According to ML-r2SCAN meta-GGA, Ni3As3Ir2Pt (space group C2/m, #12) has a formation enthalpy of -0.20 eV atom⁻¹.
At the ML-r2SCAN meta-GGA level, Ba4La2NiSe2I4 (space group Cm, #8) shows a formation enthalpy of -1.67 eV atom⁻¹.
According to ML-r2SCAN+U, Dy2FeSbO7 (space group Imma) has a formation enthalpy of -2.83 eV atom⁻¹.
According to ML-r2SCAN meta-GGA, NaLi5F6 (space group Pmmn) has a formation enthalpy of -3.12 eV atom⁻¹.